Estimates, from a fitted model

# ML-estimated static dielectric constant; ML-estimated thermal conductivity [W/(cm K)]; ML-estimated polycrystalline shear modulus [gigapascals]; ML-estimated compression modulus [gigapascals]; ML-estimated band gap E_g [eV]
Co0.59Zn0.41O, 14.7 0.064 61 169 2.78
Cd2MgSeO6, 11.4 0.028 46.2 114 3.67
CrCd3Se2O4, 14.5 0.018 27.1 74 1.49
Ta2AgPO8, 29.9 0.019 55 127 3.66
Sr3MnIr2O9, 19.7 0.020 50.1 167 0.46
Na0.97K0.03TaZnO4, 14.9 0.021 43.5 97 4.06
SeF6, 3.59 0.015 4.27 6.9 6.77
Ba4Zn2SnTe2O14, 15.8 0.018 49.4 116 3.81
Sc2ZnGe4O12, 9.3 0.051 54 146 5.29
Sr3P2O6, 9.1 0.023 32.5 65 5.29
Be0.12Mg0.88O, 10.1 0.14 124 164 7.65
Sn2Ge3P6O25, 6.4 0.045 44.1 59 5.27
LiMg0.88Zn0.12AsO4, 7.5 0.034 52 87 5.45
Ta6Fe3O11, 18.2 0.039 83 206 0.56
FeI3, 6.6 0.011 7.8 12.8 2.65
PbZr(GeO3)3 [P-6c2], 18.5 0.019 41.4 102 4.29
ScMn2O4, 13.6 0.044 56 158 1.98
Ca5Al2F16, 7.6 0.029 37.1 77 11.19
Mn2ScPO6, 13.1 0.029 56 124 4.01
CY7O12, 14.4 0.032 61 147 5.46
RbAlS2O8, 5.7 0.026 27.8 33.2 8.00
GdSiTaO6, 20.8 0.030 73 142 5.04
SmDyO3 [Pnma], 22.3 0.020 74 151 5.29
MgHfNb2O8, 21.9 0.022 72 176 4.36
BaZrTe3, 32.4 0.0053 20.2 42.2 0.35
LiMg0.84Zn0.16PO4, 7.3 0.028 58 98 7.73
SrGa0.9Al0.1PO5, 10.4 0.022 51 103 6.09
Li4CeFe3O8, 21.2 0.040 66 133 1.87
PbSn0.8Ti0.2O3, 131 0.018 51 106 3.46
Si0.96Sn0.04F4, 2.94 0.026 9.7 9.5 10.37
Cs2SeI6, 9.0 0.0042 5.7 12.3 1.30
Ba0.4Pd0.6S2O7, 5.3 0.029 12.9 21.3 2.41